Estimates for ideal, clean interfaces

Task: estimate the ML-estimated r²SCAN+rVV10 result for P63/mmc Os(0001) on P63/mmc RhTe(10-11).
Answer: work of interfacial separation 3.01 J/m2